Sr (111)/C-terminated WC (0001); ML-r²SCAN+rVV10 (remark: this method failed a lab check); work of separation: 3.4 J/m²
Pt (111)/ZrN (001); ML-r²SCAN+rVV10 (remark: this method failed a lab check); work of separation: 3.9 J/m²
In(101) on LiYF4(112) (scheelite structure); ML-r²SCAN+rVV10 (remark: this method failed a lab check); work of separation: 0.3 J/m²
Bi (0001)/CaO (001); ML-r²SCAN+rVV10 (remark: this method failed a lab check); work of separation: 0.3 J/m²